Approximate values from a learned model for materials that may not exist

ML-DFT (r2SCAN) predicts that the (201) facet of Y6Ga3Ni6C2S10 (P4/m) has a γ_surf of 0.89 J/m2.
ML-r2SCAN+rVV10 gives Al8InAs3P6 (Pca21) a bulk modulus B of 85 GPa.
ML-r2SCAN+rVV10 with HSE06 band edges gives a Te-on-Li antisite defect in LiBa2InTe3 (P6_3mc) (in the growth limit that most favours this defect) (remark: further charges may be stable) a formation energy with the Fermi level at midgap of 1.60 eV.
ML-r2SCAN+U gives a neutral Ba monovacancy in Ba2NiIrO6 (P2_1/c) (barium-rich environment) an energy of formation of 8.86 eV.
ML-r2SCAN on a learned potential's paths predicts that vacancy-mediated Cd self-diffusion in CdP2 (P2_1/c) (ion charge: 2, path: the easiest) has an E_m of 0.88 eV.
ML-DFT (r2SCAN) predicts that Si solute in Ni at 450 K has a grain-boundary segregation free energy ΔG_seg of -0.42 eV.
ML-r2SCAN with HSE06 band edges predicts that a S-on-O antisite defect in ThOS (P4/nmm) (in the growth limit that most favours this defect) (remark: further charges may be stable) has a formation energy with the Fermi level at midgap of 2.09 eV.
ML-DFT (r2SCAN) gives YGeBi7Te4S3 (I-4m2) a G of 15.3 GPa.
ML-r2SCAN with HSE06's shift gives amorphous Mo72Ge14Ti14 oxide (remark: a learned potential made the glass; this method failed a lab check) a predicted Tauc gap of 3.99 eV.
ML-hybrid DFT (HSE06) predicts that Ga5IrPb3O15 (P-1) has an E_f of -1.34 eV per atom.
an ML model of a learned potential gives Si0.78Al0.14Sc0.08O1.28N0.4 glass a mass density ρ_m of 2.61 g/cm^3.
ML-DFT (r2SCAN) gives ThH2Se (Pmmn) a predicted band gap of 1.93 eV.
ML-DFT (r2SCAN) predicts that Ca2Pt3S8 (R-3m) has a hole effective mass of 1.71 mₑ.
ML-DD-RSH-CAM gives an O interstitial in RuO2 (Pbcn) (remark: further charges may be stable) a donor level (0/+1) above E_v of 0.84 eV.
ML-HSE06 + spin-orbit coupling predicts that the In0.875Ga0.125As0.25P0.75/InP interface, strained to InP (001) (remark: this method failed a lab check) has a CBM of the second layer relative to the first layer of 0.11 eV.
ML-r2SCAN+rVV10 predicts that amorphous Ge58In15Al27 (remark: a learned potential made the glass) has a material density of 5.15 g/cm^3.
ML-DFT (r2SCAN) predicts that a neutral Si monovacancy in ZnGa6SiAs8 (C2/m) (silicon-rich environment) has an energy of formation of 2.38 eV.
ML-DFT (r2SCAN) predicts that Sr2Co3O2Bi2 (I4/mmm) has a G of 37.2 GPa.
ML-DFT (r2SCAN) predicts that BaSr4Lu2O8 (Ia-3) (300 K) has an isotopically pure lattice thermal conductivity of 3.5 W/(m·K).
ML-HSE06 + spin-orbit coupling predicts that the In0.4375Ga0.5625As0.0625P0.9375/InSb1−xPx (x = 0.5) interface, strained to GaAs (001) (remark: this method failed a lab check) has a CBM of the second layer relative to the first layer of -0.41 eV.
ML-DFT (r2SCAN) predicts that the (100) surface of La3In4GaFeNi10 (I-4m2) has a work function of 3.74 eV.
ML-r2SCAN+rVV10 with HSE06 band edges gives cubic ZrO2(111) on a CdCl2(0001) substrate a VBM of the film relative to the substrate of 1.20 eV.
ML-r2SCAN with HSE06 band edges predicts that F on O's site in Ta2O3(TeO3)2 (P21/c) (in the growth that favours it most) (remark: further charges may be stable) has a formation energy with the Fermi level at midgap of -0.08 eV.
ML-DFT (r2SCAN) gives the (001) facet of Na3C6S (Pmmn) a work function of 2.79 eV.
ML-r2SCAN+rVV10 with HSE06 band edges gives Ti3C2Cl2/ML BiOCl (remark: this method failed a lab check) a φ_Bn of -0.02 eV.
ML-r2SCAN with hybrid band edges predicts that the amorphous Ca0.8Si0.2O1.2/GaN heterojunction (remark: a learned potential made the glass; this method failed a lab check) has an electron injection barrier of 1.74 eV.
ML-DFT (r2SCAN) predicts that CaAu4Ge2 (Cmmm) has a bulk modulus B of 94 GPa.
ML-DFT (r2SCAN) gives Fe67B25Hf5Bi3 glass (remark: a learned potential made the glass) a material density of 8.16 g/cm^3.
ML-DFT (r2SCAN) gives the (10-12) facet of Co2Ni3Te16Pd3 (P6_3/mmc) a γ_surf of 0.41 J/m2.
ML-DFT (r2SCAN) gives CaInAgZn (F-43m) a G of 19.9 GPa.
ML-r2SCAN+rVV10 gives Al3Sc(111) on Li2SiO3(100) (lithium metasilicate structure) (remark: this method failed a lab check) a reversible work per unit area to separate the interface into two free surfaces of 0.51 J/m2.
ML-DD-RSH-CAM predicts that Si on Hf's site in HfO2 (Pca21) (remark: further charges may be stable) has an acceptor level (-1/0) above E_v of 5.66 eV.